formula, space group, system, theory, remark, result
monoclinic C₇H₃KN₂O₆, C2/c, "(310) slab, from the bulk band edges", ML-DFT-r2SCAN, -, VBM depth below vacuum 6.24 eV
trigonal DySi₃O, P3̄m1, -, ML-r²SCAN+rVV10, -, modulus of elasticity in shear 68 GPa
amorphous 56Ga₂O₃-44La₂O₃ (mol%), -, -, ML-r²SCAN with HSE06's shift, a learned potential made the glass; this method failed a lab check, predicted Tauc gap energy ET 4.58 eV
interface between Cr(110) and V-terminated V₃Si(001), -, -, ML-r²SCAN+rVV10, this method failed a lab check, reversible work per unit area to separate the interface into two free surfaces 4.19 J/m2
monoclinic MgV₄O₁₀, P2₁, -, ML-r²SCAN+U, -, conduction-band effective mass 7.4 mₑ
hexagonal Pr₂Fe₁₂P₇, P6̄, (112̄0) slab, ML-DFT-r2SCAN, -, E_surf 1.57 J/m2
tetragonal RuZn₃, I4/mmm, (103) slab, ML-DFT-r2SCAN, -, E_surf 1.58 J/m2
amorphous 81.7SiO₂-13Na₂O-5.3B₂O₃ (mol%), -, -, ML-DFT-r2SCAN, a learned potential made the glass, low-frequency dielectric constant 4.84